Estimated by a model fitted to DFT

[ML-estimated r²SCAN+rVV10] ZrC(100) [Fm-3m] on top of MgIn2S4(100) [Fd-3m] (remark: this method failed a lab check: work of separation): work of separation = 1 J/m²
[ML-estimated r²SCAN+rVV10] Ta2N(10-10) [P-31m] on top of In(001) [I4/mmm]: work of separation = 2.3 J/m²
[ML-estimated r²SCAN+rVV10] P6/mmm TaB2(10-12) on Pna21 ZnCl2(010) (remark: this method failed a lab check: work of separation): work of separation = 1.7 J/m²
[ML-estimated r²SCAN+rVV10] Cu(001) on HfSi(111) (FeB structure) (remark: this method has passed no lab check, and failed one on pairs that react): work of separation = 3 J/m²
[ML-estimated r²SCAN+rVV10] HfTe2(0001) [P-3m1] on top of GaP(111)B [F-43m] (remark: this method failed a lab check: work of separation): work of separation = 0.5 J/m²
[ML-estimated r²SCAN+rVV10] Ta3Al2C(110) [P4132] on top of ZnAl2S4(110) [Fd-3m] (remark: this method failed a lab check: work of separation): work of separation = 2.2 J/m²
[ML-estimated r²SCAN+rVV10] Ag(110) [Fm-3m] on top of LaCuO3(11-20) [R-3c]: work of separation = 1.6 J/m²
[ML-estimated r²SCAN+rVV10] Nb6C5(11-1) [C2/m] on top of Y2C(0001) [R-3m]: work of separation = 2.9 J/m²
[ML-estimated r²SCAN+rVV10] Zr(10-10) [P63/mmc] on top of PtTe(0001) [R-3m]: work of separation = 2.3 J/m²
[ML-estimated r²SCAN+rVV10] AlTi4N3(0001) [P63/mmc] on top of YAlO3(110) [Pnma] (remark: this method failed a lab check: work of separation): work of separation = 2.3 J/m²
[ML-estimated r²SCAN+rVV10] Be(10-11) [P63/mmc] on top of NaBr(110) [Fm-3m] (remark: this method failed a lab check: work of separation): work of separation = 0.4 J/m²
[ML-estimated r²SCAN+rVV10] Rh(001) coating on Ni2B(112) (remark: this method has passed no lab check, and failed one on pairs that react): work of separation = 4.6 J/m²
[ML-estimated r²SCAN+rVV10] I4/mcm Ta2Ni(101) on P-3m1 CaI2(0001) (remark: this method failed a lab check: work of separation): work of separation = 0.4 J/m²
[ML-estimated r²SCAN+rVV10] P63/mmc YSF(0001) on P-3m1 SrZn2As2(0001): work of separation = 0.8 J/m²
[ML-estimated r²SCAN+rVV10] SrSn(001) [Cmcm] on top of Nb2C(100) [Pnma]: work of separation = 2.1 J/m²
[ML-estimated r²SCAN+rVV10] Ti3Se4(10-10) [P63/m] on top of ZrS3(001) [P21/m] (remark: this method failed a lab check: work of separation): work of separation = 1.1 J/m²